compound, space group, method, square of the maximum thickness-mode electromechanical coupling factor [%]
MgCd2O3, Cmc2_1, ML-r²SCAN, 17.8
CaCuYO4(O2), P1, ML-r2SCAN+U and HSE06, 3.8
ZrW2O8, Pmn2_1, ML-r²SCAN, 3.5
Ta2Be4Zn9Si6O30, I-42m, ML-r²SCAN, 0.2
Sc11Ta3O24, P1, ML-r²SCAN, 0.8
Ag2ZnSnTeSe3, Cm, ML-r2SCAN+rVV10 and r2SCAN, 0.4
Mg2Cd2Sn3S9, P31c, ML-r2SCAN+rVV10 and r2SCAN, 2.2
Li5Bi2Fe3O10, P1, ML-r2SCAN+U and HSE06, 9.5
Ni2CaSiTe2S2, C2, ML-r²SCAN, 2.2
GaPO4, P3_121, ML-r²SCAN, 1.8
Sr3Fe3AsSi2O14, P321, ML-r2SCAN+U and HSE06, 1.7
Cu2ZnSiSe2S2, P1, ML-r²SCAN, 0.2
Li2TaNb3Fe2O14, P21, ML-r2SCAN+U and HSE06, 6.8
Re3MoSe2S6, P-6m2, ML-r2SCAN+rVV10 and r2SCAN, 0.0
Sn2VCoO6, P1, ML-r2SCAN+U and HSE06, 16.4
Nd3CuGeS7, P6_3, ML-r²SCAN, 5.7
Hf2NbPt4Sb4, I-42m, ML-r²SCAN, 0.0
Mg2NbN3, Cmc2_1, ML-r²SCAN, 18.6
MgZnTe2, Amm2, ML-r2SCAN+rVV10 and r2SCAN, 0.1
TeSi5, C2, ML-r2SCAN+rVV10 and r2SCAN, 0.1
SrHg3Te4, I-42m, ML-r2SCAN+rVV10 and r2SCAN, 0.7
Sn3As3H4C6F23, Imm2, ML-r2SCAN+rVV10 and r2SCAN, 8.1
LaLiFeO4(O2), P1, ML-r2SCAN+U and HSE06, 4.8
CuCoAs2O7, P1, ML-r2SCAN+U and HSE06, 7.2